Predictions of a model fitted to DFT for known or invented materials.

Rb$_2$TiN$_2$ (Ibam, #72); ML-r²SCAN+rVV10; average phonon frequency ⟨ω⟩: 269 cm^-1
Y$_2$ScBe$_7$InHgTe$_{14}$ (R3, #146); ML-r2SCAN; max. phonon frequency: 504 cm^-1
SrLu2S4 (Cm); ML-r²SCAN+rVV10; zero-point energy: 33.6 meV atom⁻¹
InS(010)/hexagonal NbN(10$\bar{1}$1) interface; ML-r²SCAN+rVV10; shortest nearest-neighbour distance across the interface: 2.41 Å
Sc8Co2Ru (C2/m); ML-r2SCAN; bandgap calculated with spin–orbit coupling (SOC): 0.00 eV
InAlP2S8 (P-1); ML-r²SCAN+rVV10 and r²SCAN; electron polaron coupling constant α: 1.67
Ba$_3$Po$_7$As$_8$Cl$_3$F$_7$ (P3m1, #156); ML-HSE06; bandgap calculated with spin–orbit coupling (SOC): 0.49 eV
LaBiSe2 (C2); ML-r²SCAN with spin–orbit coupling; CB spin splitting: 119.9 meV
calcium stannate (C2/m, #12); ML-r²SCAN with spin–orbit coupling; hole-band spin splitting: 0.00 meV
SrSc$_3$As$_8$Au$_{32}$ (F$\bar{4}$3m, #216); ML-r2SCAN; Young's modulus of elasticity: 46.6 GPa
TaMo$_4$Ga (C2/m, #12); ML-r2SCAN; T$_{vis}$ of a 10 nm film: 13.5 %
HfHSeBr (R3m, #160); ML-r²SCAN with spin–orbit coupling; spin-splitting parameter α of the conduction band: 0.7291 eV Å